Approximate values from a learned model (not first-principles results).

We ran ML-r2SCAN meta-GGA on Ba2Cd2CuP3 (P6_3/mmc, #194) and found that its me* is 0.52 m₀.

When CaBiF5 (P21/c) is calculated with ML-r2SCAN meta-GGA, the me* is 1.23 m₀.

When Sc6Tl9In3Si2Pd2Se20 (C2/m, #12) is calculated with ML-r2SCAN+rVV10, the me* is 0.80 m₀.

When NF3·HF (Cm, #8) is calculated with ML-r2SCAN+rVV10, the me* is 1.09 m₀.

When KBa4B3N6 (P3m1) is calculated with ML-r2SCAN meta-GGA, the me* is 0.65 m₀.

When La2O2(IrO3) (C2/c, #15) is calculated with ML-r2SCAN meta-GGA, the me* is 4.2 m₀.

We ran ML-r2SCAN+U on TaW2O5 (Pnma, #62) and found that its me* is 1.64 m₀.

When Dy3CuSnS7 (Pca21) is calculated with ML-r2SCAN meta-GGA, the me* is 0.74 m₀.